Estimates, from a fitted model

For each compound: ML-estimated volume per atom [Å³]; ML-estimated polycrystalline bulk modulus [GPa]; ML-estimated shear modulus [gigapascals]; ML-estimated melting temperature [K]; ML-estimated thermal conductivity [W/(m K)]
HgTe3, 32.4, 25.7, 14.4, 700, 0.74
NaLiZnAs2O7, 12.08, 65, 32.5, 1100, 2.2
InH18Se6S3Cl3O3, 14.91, 15.4, 7.2, 470, 0.9
Pr3Fe5Cu2WO16, 12.01, 149, 54, 1600, 2.4
CsAlBr3, 35.6, 11.6, 5.3, 630, 0.56
C4Fe5H7O14Pr2, 10.85, 72, 30.5, 1000, 1.8
W4Nd2Al3N3, 15.21, 181, 92, 2000, 11
K0.6Rb0.4H4F5 (#88), 12.25, 14.1, 7.1, 310, 1.4